Sm₂Rh₃In(011̄8) surface in R3̄m; ML-r2SCAN meta-GGA; vacuum work function 3.63 eV
La₂RuAu(100) surface in P4/mmm; ML-r2SCAN meta-GGA; vacuum work function 3.21 eV
AuBi₃(100) surface in P4̄3m; ML-r²SCAN+rVV10; vacuum work function 4.15 eV
Ca₂Al₂Si₂As(011̄2) surface in R3̄m; ML-r²SCAN+rVV10; vacuum work function 3.31 eV